Estimated by a model fitted to DFT

- α-SnO [P4/nmm], Be_Sn-V_O complex: ML-predicted HSE06 binding energy (positive if they attract) (Be_Sn(0) + v_O(+1) → Be_Sn–v_O(+1)) 0.82 eV
- hafnon, HfSiO4, first-neighbour pair formed by a single Sr atom replacing Si and a vacancy left by a missing O atom: ML-predicted HSE06 energy lowering upon pairing, Sr_Si(0) + v_O(+2) → Sr_Si–v_O(+2) 3.25 eV
- beta-Ga2O3 [C2/m], C_i interstitial next to interstitial oxygen: estimated HSE06 binding energy (positive if they attract) (C_i(0) + O_i(0) → C_i–O_i(0)) 2.39 eV
- Hf0.5Zr0.5O2 in hafnia's polar orthorhombic form, with Hf and Zr in alternate (001) planes, 1NN complex of one N atom in an interstitial position with Al on the Hf sublattice: ML-estimated HSE06 binding energy for Al_Hf(-1) + N_i(0) → Al_Hf–N_i(-1) 0.59 eV
- rock-salt MgO, first-neighbour pair formed by the Zr_Mg substitutional defect and In on the Mg sublattice: ML-predicted HSE06 (remark: shallow levels aren't counted) E_C − ε(+1/0) 0.67 eV
- rutile SnO2 [P42/mnm], nearest-neighbor pair of titanium replacing a tin atom and titanium replacing a tin atom: ML-HSE06 (remark: shallow levels aren't counted) (+2/+1) level measured from the valence band maximum 0.2 eV
- zinc-blende ZnS, C at a S site paired with substitutional Sb on the Zn sublattice: estimated HSE06 (remark: shallow levels aren't counted) position of the 0/-1 level above the VBM 1.18 eV
- silicon, Sb occupying one Si site and a single Fe interstitial side by side: surrogate HSE06 (remark: shallow levels aren't counted) thermodynamic +2/+1 level above the valence band 0.34 eV